| compound | symmetry | theory | birefringence at long wavelengths |
|---|---|---|---|
| Li$_3$Sc$_3$HfSe$_8$ | R-3m | ML-r2SCAN shifted to the HSE06 gap | 0.24 |